Estimated by a model fitted to DFT

{"formula": "cubic YSe(100) with a hexagonal Ti(10-10) overlayer", "xc": "ML-r²SCAN+rVV10", "work of separation (WoS) [J m⁻²]": 2.08}
{"formula": "orthorhombic TlF(100) with an orthorhombic Ta3N5(001) overlayer", "xc": "ML-r²SCAN+rVV10", "work of separation (WoS) [J m⁻²]": 0.64}
{"formula": "Al(001)/orthorhombic perovskite-type LaInO3(100) stack", "xc": "ML-r²SCAN+rVV10", "remark": "this method failed a lab check: a work of adhesion's change between two substrates", "interfacial cleavage energy [J m⁻²]": 1.87}
{"formula": "P4/nmm NaMgAs(101) on F-43m CdSe(100)", "xc": "ML-r²SCAN+rVV10", "work of separation (WoS) [J m⁻²]": 0.87}
{"formula": "fcc Pt(100) with a rock-salt HgPo(100) overlayer", "xc": "ML-r²SCAN+rVV10", "work of separation (WoS) [J m⁻²]": 2.89}
{"formula": "SiC(100) (F-43m) with a β-Zr2N2S(0001) overlayer", "xc": "ML-r²SCAN+rVV10", "work of separation (WoS) [J m⁻²]": 3.07}
{"formula": "α-V3S(101) with a cubic Sr3SnO(110) overlayer", "xc": "ML-r²SCAN+rVV10", "work of separation (WoS) [J m⁻²]": 1.34}
{"formula": "α-V3S(110) with a cubic TiW(100) [bcc (100)] overlayer", "xc": "ML-r²SCAN+rVV10", "work of separation (WoS) [J m⁻²]": 4.85}
{"formula": "C2/m NbTe2(10-1) on Pm-3m VRh3(100)", "xc": "ML-r²SCAN+rVV10", "work of separation (WoS) [J m⁻²]": 2.18}
{"formula": "tetragonal ZnGa2Te4(100) with a fcc Rh(100) overlayer", "xc": "ML-r²SCAN+rVV10", "remark": "this method failed a lab check: work of separation", "work of separation (WoS) [J m⁻²]": 2.32}
{"formula": "mullite-type Bi2Al4O9(100) with a cubic NiAl(110) overlayer", "xc": "ML-r²SCAN+rVV10", "remark": "this method failed a lab check: work of separation", "work of separation (WoS) [J m⁻²]": 0.34}
{"formula": "P63/mcm Sc5Si3(10-10) on Pnma TiB(101)", "xc": "ML-r²SCAN+rVV10", "work of separation (WoS) [J m⁻²]": 4.27}
{"formula": "hexagonal Dy(0001) with a tetragonal Pt3Ge(101) overlayer", "xc": "ML-r²SCAN+rVV10", "work of separation (WoS) [J m⁻²]": 4.1}
{"formula": "orthorhombic IrGe(101) with a tetragonal Sn(100) overlayer", "xc": "ML-r²SCAN+rVV10", "work of separation (WoS) [J m⁻²]": 1.89}
{"formula": "Pd(001) on NaTaO3(001) (orthorhombic perovskite structure)", "xc": "ML-r²SCAN+rVV10", "remark": "this method failed a lab check: a work of adhesion's change between two substrates", "interfacial cleavage energy [J m⁻²]": 1.1}
{"formula": "cubic KZnF3(100) with a cubic TiW(100) [bcc (100)] overlayer", "xc": "ML-r²SCAN+rVV10", "remark": "this method failed a lab check: work of separation", "work of separation (WoS) [J m⁻²]": 1.78}